## Cs6MgO4 [P63mc]
ML-HSE06 results
predicted energy gap including spin-orbit interaction: 2.6 eV

## VNbSnB [P-6m2]
ML-r2SCAN results
predicted energy gap including spin-orbit interaction: 0.0 eV

## Ru3OsP4 [Pm]
ML-r2SCAN results
predicted energy gap including spin-orbit interaction: 0.0 eV

## Pd2MoO4 [R-3]
ML-r²SCAN+U results
predicted energy gap including spin-orbit interaction: 0.0 eV

## CsK2ScCl6 [R3]
ML-r²SCAN+rVV10 results
predicted energy gap including spin-orbit interaction: 4.5 eV

## BaBeO3 [Fm-3m]
ML-r2SCAN results
predicted energy gap including spin-orbit interaction: 2.4 eV

## BaPbSiS4 [P2_1]
ML-HSE06 results
predicted energy gap including spin-orbit interaction: 3.0 eV

## InSnSiSb [P1]
ML-r²SCAN+rVV10 results
predicted energy gap including spin-orbit interaction: 0.2 eV